ML-HSE06 gives YAsO3 in P41212 an estimated band gap of 4.79 eV.
ML-HSE06 predicts that LaTa3O9 in Cmcm has an estimated band gap of 4.18 eV.
an ML model of an optimally tuned hybrid with spin-orbit coupling predicts that tetragonal PbPt17O18 in P4/mmm, #123 has an estimated band gap of 1.02 eV.
ML-HSE06 gives Sr4Rh2CuAgSb4 in I4/mmm an estimated band gap of 0.00 eV.
ML-HSE06 gives triclinic S30H22F10N2O4 in P-1, #2 an estimated band gap of 2.79 eV.
ML-HSE06 gives monoclinic Ta3AlN6 in Cm, #8 an estimated band gap of 2.20 eV.
ML-HSE06 predicts that hexagonal Mn2SrBeO6 in P63/mmc, #194 has an estimated band gap of 3.47 eV.
ML-HSE06 gives Mn2SnRu3O12 in P-31m an estimated band gap of 0.11 eV.
ML-HSE06 predicts that rhombohedral GaCaBaSbO6 in R3, #146 has an estimated band gap of 3.37 eV.
ML-GW (G₀W₀@r2SCAN) gives monoclinic Si16TeS31 in C2, #5 an estimated band gap of 3.98 eV.
ML-HSE06 predicts that monoclinic Sb2TeOI2 in Pm, #6 has an estimated band gap of 1.38 eV.
ML-HSE06 predicts that BaSrAg2S2F2 in P4mm has an estimated band gap of 2.44 eV.